Machine-learning estimates for real and hypothetical materials (not first-principles results).

With ML-r²SCAN, we obtain for Ca<sub>3</sub>SbV<sub>3</sub>Ga<sub>8</sub> (space group R-3m) a reflectance at 650 nm of 51 %.

With ML-r²SCAN, we obtain for HoGa<sub>3</sub>B<sub>4</sub>O<sub>12</sub> (space group R32) (at a temperature of 300 K) a coherences' conductivity κ<sub>C</sub> as a percentage of total lattice thermal conductivity of 11.

Calculations on YCd<sub>2</sub>SbO<sub>6</sub> (space group P2<sub>1</sub>/c) with ML-r2SCAN+rVV10 yield a Young's modulus of elasticity of 194 GPa.

Calculations on P42/mnm MoO2(100) on Pnma LaInO3(100) with ML-r2SCAN+rVV10 yield a closest atomic contact across the interface of 1.9 angstrom.

With ML-r2SCAN+rVV10 and r2SCAN, we obtain for ordered Cs<sub>2.25</sub>K<sub>0.75</sub>SbSeS<sub>3</sub> (space group R3c) an effective mass of the electron polaron of 1.8 m_0.

With ML-r²SCAN, we obtain for TbH<sub>3</sub> (terbium trihydride) (space group Pmma) (at a temperature of 300 K) a lattice thermal diffusivity α<sub>L</sub> of 5 mm²/s.

Calculations on BaCsP (space group P6<sub>3</sub>/mmc) with ML-r2SCAN+rVV10 yield a phonon band center of 99 cm⁻¹.

With ML-r²SCAN, we obtain for Sc<sub>2</sub>SiAs (space group Cmcm) an Im(ε) at 633 nm of 14.